A fitted model's guesses for real and hypothetical materials (not calculations)

an ML model of a dielectric-dependent hybrid + SOC run on SrZrO3/KTa0.5Sb0.5O3 on SrZr0.25Sn0.75O3(001) (remark: this method failed a lab check) finished: VBM of SrZrO₃ relative to KTa₀.₅Sb₀.₅O₃ = -0.10 eV
ML-DFT-HSE06 run on Cu₂Sb₂Te₃S [C2] finished: predicted band-gap energy = 0.61 eV
ML-r2SCAN+rVV10 run on MnPd(101) on a HoTl(110) substrate, fit 2 (remark: this method failed a lab check) finished: work of separation = 2.65 J m-2
ML-DFT-r2SCAN run on BaSr(SeO₃)₂ [R3̄] finished: hole eff. mass = 3.22 m_0
ML-r2SCAN+rVV10 run on GaNbSbO₅ [P1̄], (11̄1)-oriented surface finished: vacuum work function = 4.32 eV
ML-r2SCAN+rVV10 run on Lu₃O₄ [C2/m], (112)-oriented surface finished: ionization energy = 3.02 eV
ML-DFT-r2SCAN run on RbCa₂Ag₂Ge₂F₁₃ [P2₁/c] finished: B0 = 40.8 GPa
ML-r2SCAN+D3 run on non-crystalline antimony-selenium (11 at.% Sb and 89 at.% Se) (remark: a learned potential made the glass) finished: predicted gap without tail states = 1.34 eV
ML-DFT-HSE06 run on SrCo₄Ta₂O₁₂ [I4/m] finished: predicted band-gap energy = 3.68 eV
ML-DFT-r2SCAN run on CsBS₂F₈ [P2₁/m] finished: average electron effective mass = 8.6 m_0
ML-DFT-r2SCAN run on amorphous iron-bismuth-phosphorus (78 at.% Fe, 11 at.% Bi and 11 at.% P) (remark: a learned potential made the glass) finished: per-atom formation energy = 0.09 eV/atom
ML-DFT-r2SCAN run on Zr₅MgBi₃ [P6₃/mcm], (101̄0)-oriented surface finished: r²SCAN adsorption energy of O = -3.00 eV